# Output of a DFT surrogate for real and hypothetical materials

We ran ML-r²SCAN on the (101) face of Li₃InN₂ (P4₂/nmc, No. 137) and found that its valence band maximum below the vacuum level is 3.38 eV.
When the (010) face of K₃SiTe₃ (C2/m, No. 12) is calculated with ML-r2SCAN+rVV10, the valence band maximum below the vacuum level is 3.46 eV.
We ran ML-r2SCAN+rVV10 on the (101̄) face of Tl₃BiBr₆ (P2₁/c, No. 14) and found that its valence band maximum below the vacuum level is 6.30 eV.
We ran ML-r²SCAN on the (100) surface of K3SiF7 (P4/mbm) and found that its valence band maximum below the vacuum level is 6.32 eV.
We ran ML-r²SCAN on the (111) surface of Y8ScAl7O24 (P-1) and found that its valence band maximum below the vacuum level is 6.59 eV.
When the (103) surface of RbMnSb (P4/nmm) is calculated with ML-r2SCAN+rVV10, the valence band maximum below the vacuum level is 3.17 eV.
We ran ML-r2SCAN+rVV10 on the (001) face of C₁₉H₁₄IN (P1̄, No. 2) and found that its valence band maximum below the vacuum level is 5.11 eV.
We ran ML-r2SCAN+rVV10 on the (112) face of ordered Sr₀.₂₅Ca₀.₇₅ZnTeS (P1̄, No. 2) and found that its valence band maximum below the vacuum level is 5.16 eV.
When the (011̄2) face of ordered Sr₀.₅Ca₀.₅H₂ (R3̄m, No. 166) is calculated with ML-r²SCAN, the valence band maximum below the vacuum level is 4.30 eV.
We ran ML-r2SCAN+rVV10 on the (101̄1) face of CdIn₄As₄Te (R3m, No. 160) and found that its valence band maximum below the vacuum level is 5.15 eV.
When the (100) face of weberite Sr₂Sb₂O₇ is calculated with ML-r²SCAN, the valence band maximum below the vacuum level is 5.36 eV.
When the (0001) surface of Rb2O (P-3m1) is calculated with ML-r2SCAN+rVV10, the valence band maximum below the vacuum level is 1.51 eV.
When the (102) face of Pb₃CO₅ (P2₁, No. 4) is calculated with ML-r²SCAN, the valence band maximum below the vacuum level is 5.27 eV.
When the (100) face of Zr₃W₂N₈ (Cmce, No. 64) is calculated with ML-r²SCAN, the valence band maximum below the vacuum level is 5.86 eV.
We ran ML-r²SCAN on the (010) face of Mg₂Pt₃O₈ (Cc, No. 9) and found that its valence band maximum below the vacuum level is 5.93 eV.
When the (100) face of Mg₂CdTeSe₂ (Cmc2₁, No. 36) is calculated with ML-r²SCAN, the valence band maximum below the vacuum level is 6.36 eV.